Estimated by a model fitted to DFT

Task: estimate the ML-predicted r2SCAN+rVV10 result for Ni(110) on an As2Te3(100) substrate (remark: this method failed a lab check: work of separation).
Answer: work of separation 2.5 J/m²

Q: What does ML-predicted r2SCAN+rVV10 give for Ni2In3(0001) on a K2Se3(110) substrate (remark: this method failed a lab check: work of separation)?
A: The work of separation is 1.26 J/m².

Q: What does ML-predicted r2SCAN+rVV10 give for MoSi2(101) on a Zr3AlN(010) substrate?
A: The work of separation is 4.25 J/m².

Q: What does ML-predicted r2SCAN+rVV10 give for NbIr(100) on a NaCl(110) substrate (remark: this method failed a lab check: work of separation)?
A: The work of separation is 0.92 J/m².

Q: What does ML-predicted r2SCAN+rVV10 give for I4/mcm W5Si3(101) on Fm-3m LiI(111) (remark: this method failed a lab check: work of separation)?
A: The work of separation is 0.83 J/m².

Q: What does ML-predicted r2SCAN+rVV10 give for R3m NiS(02-21) on R-3m NaYS2(0001) (remark: this method failed a lab check: work of separation)?
A: The work of separation is 0.51 J/m².

Q: What does ML-predicted r2SCAN+rVV10 give for IrSi(011) on a MgI2(0001) substrate (remark: this method failed a lab check: work of separation)?
A: The work of separation is 0.32 J/m².

Q: What does ML-predicted r2SCAN+rVV10 give for Al(111) on a CaCrO4(101) substrate (remark: this method failed a lab check: work of separation)?
A: The work of separation is 1.26 J/m².

Q: What does ML-predicted r2SCAN+rVV10 give for NaYS2(10-14) on a SrO(100) substrate?
A: The work of separation is 0.7 J/m².

Task: estimate the ML-predicted r2SCAN+rVV10 result for HfC(100) on a NiSi2(111) substrate.
Answer: work of separation 2.45 J/m²

Task: estimate the ML-predicted r2SCAN+rVV10 result for ZrIr3(100) on a Cu2HgSiTe4(001) substrate (remark: this method failed a lab check: work of separation).
Answer: work of separation 2.64 J/m²

Q: What does ML-predicted r2SCAN+rVV10 give for C2/m Ni3Sn4(001) on Fm-3m Au(110)?
A: The work of separation is 2.25 J/m².

Q: What does ML-predicted r2SCAN+rVV10 give for Ti2AlC(0001) on a CrSb(0001) substrate?
A: The work of separation is 3.07 J/m².

Q: What does ML-predicted r2SCAN+rVV10 give for the Nb(110)/Mo2N(101) interface (remark: this method has passed no lab check, and failed one on pairs that react)?
A: The work of separation is 4.69 J/m².

Task: estimate the ML-predicted r2SCAN+rVV10 result for NdSe(100) on a CaO(100) substrate (remark: this method failed a lab check: work of separation).
Answer: work of separation 0.63 J/m²

Q: What does ML-predicted r2SCAN+rVV10 give for AlB2-type YSi2(11-20) on a Tc(10-10) substrate?
A: The work of separation is 3.53 J/m².